Machine-learning estimates for known or invented materials:

Task: estimate the ML model of the study of a defect (r2SCAN, against HSE06's band edges) result for hydrogen at an interstitial site (Hᵢ) in B₇AsP₆ (R3m) (remark: further charges may be stable).
Answer: defect's formation energy in mid-gap, under the growth that favours it 3.19 eV

Task: estimate the ML-r2SCAN+rVV10 result for the Cu₂ZnSiTe₄(001) (I-42m)/Be₂C(111) (Fm-3m) interface (remark: this method failed a lab check).
Answer: work of separation 0.59 J/m²